These calculated values have been blurred a little, so none is exact

## zinc-blende GaAs, copper on the gallium site beside substitutional arsenic on the gallium sublattice
approximate HSE06 results
energy gain upon As_Ga(+1) + Cu_Ga(-2) → As_Ga–Cu_Ga(-1): 0.27 eV